* a-HfO2-Nb2O5-CaO (molar ratio 83.9:7.5:8.6): ML-r²SCAN+rVV10 (remark: a learned potential made the glass) density 8.3 g/cm³
* a-TeO2-Al2O3-ZnO (molar ratio 64.2:23.5:12.3): ML-r²SCAN+rVV10 (remark: a learned potential made the glass) density 4.8 g/cm³
* a-As41Se39Sb20: ML-r²SCAN+rVV10 (remark: a learned potential made the glass) density 4.9 g/cm³
* a-SiO2-La2O3-Ta2O5-K2O (molar ratio 71.8:21.2:5.1:1.9): ML-r²SCAN+rVV10 (remark: a learned potential made the glass) density 4.3 g/cm³